Approximate values from a learned model for possibly hypothetical materials (not simulated directly):

We ran ML-r²SCAN on CaLuGa₄Ru₄ (P1̄) and found that its imaginary part of the interband dielectric function at 1.25 eV is 29.3.